# Approximate values from a learned model for materials that may not exist

With ML-r²SCAN, we obtain for Bi1 La1 Sn4 [#12] a unscreened plasma energy of free electrons of 5.13 eV.